Compound & Symmetry & System & Functional & Remark & Result \\
\hline
film of Ga (010) on orthorhombic perovskite-type CaTiO$_{3}$ (100) & - & - & ML-r²SCAN+rVV10 & this method failed a lab check & interfacial cleavage energy 0.89 J m-2 \\
Rb2Ba2O & P63/mmc & - & ML-r²SCAN, quasi-harmonic to first order & - & r²SCAN orientation-averaged coefficient of linear thermal expansion at room temperature 24.4 10⁻⁶/K \\
amorphous lutetium yttrium oxide (Lu$_{0.68}$Y$_{0.32}$O$_{1.5}$) & - & - & ML-r²SCAN+rVV10 & a learned potential made the glass & dens. 7.92 g/cm³ \\
CrTc$_{4}$Si$_{3}$ & I4/mcm & - & ML-r2SCAN meta-GGA & - & formation energy from the elements -0.39 eV atom⁻¹ \\
CsNa$_{2}$Ge$_{2}$Cl$_{7}$(100) surface & Fmm2 & - & an ML model of the study of adsorption in HSE06 (starting from r²SCAN's structures) & - & HSE06 ΔE$_{ads}$(H) 1.23 eV \\
amorphous Zn70Si17W13 oxide & - & - & ML-r²SCAN+rVV10 & a learned potential made the glass & dens. 5.29 g/cm³ \\
In$_{x}$Al$_{1-x}$As (x = 0.125)/InSb heterojunction, strained to Si$_{0.63}$Ge$_{0.37}$ (110) & - & - & ML-HSE06 + spin-orbit coupling & this method failed a lab check & electron barrier from In$_{0.125}$Al$_{0.875}$As into InSb -0.51 eV \\
amorphous Te-Ga-As (28 at.% Ga and 27 at.% As, balance Te) & - & - & ML-r²SCAN+D3 & a learned potential made the glass & E$_{form}$ -0.15 eV atom⁻¹ \\
Au$_{3}$Ce$_{4}$Te$_{8}$ & I4$_{1}$/a & - & ML-r²SCAN+rVV10 & - & predicted band-gap energy 0.00 eV \\
WRhPd & Ama2 & neutral Rh vacancy (V$_{\mathrm{Rh}}$), Rh-rich & ML-r2SCAN meta-GGA & - & ΔE$_{f}$ 2.54 eV \\
Ti & P6/mmm & dilute Sr solute & ML-r2SCAN meta-GGA & - & impurity solution energy relative to its pure element 3.41 eV \\
film of CuPd (110) on monazite-type LaPO$_{4}$ (001) & - & - & ML-r²SCAN+rVV10 with HSE06 band edges & - & Schottky barrier height for electrons 3.66 eV \\